* C14H18Cl4 in P21/c: ML-r²SCAN+rVV10 predicted least direct gap with spin-orbit coupling 4.40 eV
* orthorhombic Ag<sub>3</sub>Sn(100) covered by cubic ScS(100), coincidence cell 3: ML-r²SCAN+rVV10 contact potential -1.80 eV